Estimates, from a fitted model

For each compound: ML-estimated lattice parameter a [Å]; ML-estimated thermal conductivity κ [W/(m K)]; ML-estimated volume per atom [Å³ per atom]
CoMg2VO6 [R-3]: 5.690 3.67 10.4
Sb₂Te₂.₆S₀.₄ [R3̄m]: 4.161 1.02 31
Ca13B6N12H8 [P63/m]: 6.051 5.3 13.6
Nd₂O₆Sr₃ [R3̄c]: 6.75 1.57 16.6
Nd₀.₈₉Y₀.₁₁ [R3̄m]: 4.607 9.2 34
Mn₀.₀₂OSn₀.₉₈ [Fm3̄m]: 6.001 4.27 18.3
FePdSb [F4̄3m]: 5.898 10.8 17.8
Ca₃NiO₉W₂ [P6₃/mmc]: 5.585 2.87 11.6